Neural-network predictions for materials that may not exist (not simulated directly).

K3EuSb2O6 in P-3m1
functional: ML-r2SCAN
CBM effective mass: 8 m_e

YAl2As3 in Cc
functional: ML-r2SCAN+rVV10
CBM effective mass: 0.5 m_e

Sr<sub>6</sub>Fe(CN<sub>2</sub>)<sub>2</sub>N<sub>3</sub> in P2<sub>1</sub>2<sub>1</sub>2, 300 K
functional: ML-r2SCAN
lattice contribution to thermal conductivity in the isotopically pure limit: 1.6 W/(m·K)

SrAl2Te2Se2 in Cccm, (011) surface
functional: ML-BEEF-vdW, on RPBE's structures
E<sub>ads</sub> of OH (BEEF-vdW): 0.1 eV

Li<sub>2</sub>Pb(BO<sub>3</sub>)<sub>2</sub> in R-3
functional: ML-r2SCAN
elastic shear modulus: 42 GPa

trigonal ZrS<sub>2</sub>(0001)/palmierite-type Ba<sub>3</sub>P<sub>2</sub>O<sub>8</sub>(0001) junction
functional: ML-r2SCAN+rVV10 with HSE06 band edges
valence band discontinuity ΔE<sub>v</sub> (positive if higher in ZrS<sub>2</sub>): -0.5 eV

Al in P63/mmc, dilute Si solute
functional: ML-r2SCAN
solution enthalpy referenced to the pure solute element: 0.7 eV

Sr<sub>3</sub>Mn–a-HfO<sub>2</sub> interface
functional: ML-r2SCAN
remark: a learned potential made the glass; this method failed a lab check
EWF: 3.2 eV

Rb<sub>4</sub>Y<sub>4</sub>Nb<sub>7</sub>ReO<sub>28</sub> in Cm, (001) facet
functional: ML-r2SCAN
specific surface energy: 0.3 J m⁻²

film of fcc Al(110) on tetragonal GeO<sub>2</sub>(100), fit 2
functional: ML-r2SCAN+rVV10
remark: this method failed a lab check
work of interfacial separation: 2.1 J m⁻²

Au(001) bonded to spinel-type MgGa<sub>2</sub>O<sub>4</sub>(001)
functional: ML-r2SCAN+rVV10 with HSE06 band edges
electron barrier height: 2.0 eV

ZnInPTe in Pmn2<sub>1</sub>, temperature: 300
functional: ML-r2SCAN+rVV10
Tr(κ<sub>L</sub>)/3 of the isotopically pure material at 300 K (BTE, r2SCAN functional): 15 W/(m·K)

Y<sub>5</sub>Zn<sub>3</sub> in P4/nmm
functional: ML-PBEsol
electrical resistivity at 300 K: 107 uOhm cm

LiCa10Si4Ni6Sn6 in C222
functional: ML-r2SCAN
free-carrier plasma frequency: 2.3 eV

Al<sub>2</sub>TiS<sub>5</sub> in Cmcm, (110) facet, from the bulk band edges
functional: ML-HSE06
valence band maximum below the vacuum level: 6.4 eV

a-Bi<sub>2</sub>O<sub>3</sub>-TiO<sub>2</sub>-GeO<sub>2</sub> (molar ratio 34.2:56.4:9.4)
functional: ML-r2SCAN+rVV10
remark: a learned potential made the glass
Young modulus: 71 GPa